Estimated by a model fitted to DFT

* α-Ti3AlC2(0001)/L12 NbRh3(100) interface: estimated r2SCAN+rVV10 work of separation 5.59 J/m²
* tetragonal Ni2B(110)/A15 W(100) interface: estimated r2SCAN+rVV10 work of separation 5.5 J/m²
* I4/mcm CoSn2(110) on Fm-3m YP(100): estimated r2SCAN+rVV10 work of separation 1.1 J/m²
* cubic TiIr3(110)/orthorhombic Sr3P4(010) interface: estimated r2SCAN+rVV10 (remark: this method failed a lab check: work of separation) work of separation 3.23 J/m²
* Pa-3 MgTe2(110) on Pm-3m KMgH3(110): estimated r2SCAN+rVV10 work of separation 0.69 J/m²
* cubic Fe4N(110)/cubic PdCu3(110) interface: estimated r2SCAN+rVV10 work of separation 4.61 J/m²
* Na(110)/OsB2(210) stack: estimated r2SCAN+rVV10 (remark: this method has passed no lab check, and failed one on pairs that react) work of separation 1.77 J/m²
* orthorhombic FeSe2(010)/cubic CsBr(110) interface: estimated r2SCAN+rVV10 work of separation 0.29 J/m²
* Fm-3m Ir(111) on P4/mmm FeNi(100): estimated r2SCAN+rVV10 work of separation 5.1 J/m²
* rhombohedral Ni3S2(10-11)/cubic YSe(100) interface: estimated r2SCAN+rVV10 work of separation 1.81 J/m²
* cubic LaZn(111)/B1 KF(100) interface: estimated r2SCAN+rVV10 (remark: this method failed a lab check: work of separation) work of separation 0.44 J/m²
* P4/mmm TaRu(101) on P63/m Nb3Te4(10-10): estimated r2SCAN+rVV10 work of separation 1.98 J/m²
* cubic MgAg(110)/hexagonal LiPd(10-11) interface: estimated r2SCAN+rVV10 work of separation 2.11 J/m²
* Pna21 MgSiN2(100) on P-1 Te3SeO8(001): estimated r2SCAN+rVV10 work of separation 1.14 J/m²
* tetragonal CoPt(001)/tetragonal BaTiO3(100) interface: estimated r2SCAN+rVV10 (remark: this method failed a lab check: work of separation) work of separation 1.98 J/m²
* hexagonal SrCuAs(10-10)/orthorhombic BaZnF4(010) interface: estimated r2SCAN+rVV10 work of separation 0.43 J/m²